These calculated values have been blurred a little, so none is exact.

The predicted transition level below conduction band (-3/-4) for Si on B's site next to a vacancy of B in h-BN (P63/mmc) (remark: Si_B–v_B(-3) may not be converged; Si_B–v_B(-4) may not be converged; at or just beyond a band edge in HSE06), using approximate HSE06, is about 0.09 eV.
Property: top of the highest hop in which the guest moves; system: vacancy-assisted diffusion of substitutional As on C sites in diamond-cubic carbon (-1 charge state) (remark: r2SCAN's barrier changed by -0.77 eV from the smaller supercell to the larger, so it may not be converged in the cell's size); approximate r2SCAN value: 8.37 eV.
Approximate PBE0 predicts the transition level above valence band (+1/0) for a complex of Al replacing B and Al replacing B (AlB–AlB) in hexagonal boron nitride (remark: Al_B–Al_B(0) has rearranged away from the named sites) to be about 0.26 eV.
The value we adopt for the approximate r²SCAN with HSE06 band edges electron barrier of Pt2Ge on GaAs(001) (remark: this method failed a lab check: a barrier's change between two contacts on one III–V crystal; this method failed a lab check: a barrier's change between two nitrides or other such compounds on Si or Ge) is about 0.93 eV.
For the unrelaxed work of separation of the crystalline Ni3Ti/amorphous HfSiO4 interface, with 2 interfacial O atoms per nm² (remark: a learned potential made the glass), approximate r2SCAN yields about 2.73 J/m².
Question: For Ti on Al's site next to Y on Al's site in wurtzite AlN (P63mc), what is the binding energy (positive if they attract) (between neutral defects) in approximate HSE06? Answer: about 0.25 eV.
Property: unrelaxed work of separation; system: the PtRu/amorphous SiO2 interface (remark: a learned potential made the glass); approximate r2SCAN value: 0.72 J/m².
Within approximate r²SCAN+rVV10 with HSE06 band edges, the conduction offset (film less substrate) for monoclinic AlNbO4(001) on a tetragonal PbTiO3(100) substrate comes to 0.84 eV.
For the transition level above valence band (+1/0) of O replacing F (OF) in α-calcium fluoride (remark: the host may rearrange around O_F(+1)), approximate r2SCAN yields 1.4 eV.
If you need the hole barrier from the first layer into the second for the Mg0.6875Zn0.3125Se/CdTe0.0625S0.9375 interface, pseudomorphic on InP(001), approximate HSE06 + spin-orbit coupling gives about -0.1 eV.
The approximate HSE06 functional places the transition level above valence band (0/-1) for a complex of a vacant Sr site and a vacant Sr site (VSr–VSr) in antiferrodistortive strontium titanate (remark: sensitive to the host's soft mode; the perfect host can distort, which the reference lacks; the host may rearrange around v_Sr–v_Sr(0); the host may rearrange around v_Sr–v_Sr(-1)) at 0.56 eV.
Checked the approximate PBE0 transition level above valence band (+1/0) for a complex of F replacing O and N replacing O (FO–NO) in bixbyite scandium oxide and got about 2.09 eV.
Within the approximate HSE06 approximation, the energy relative to the main interface site (in place of Ge, in the interior of Ge) for GaAs on Ge(110) with Pb incorporated on Ge sites at the interface (1.46×10¹⁴ cm⁻²) takes the value 0.06 eV.
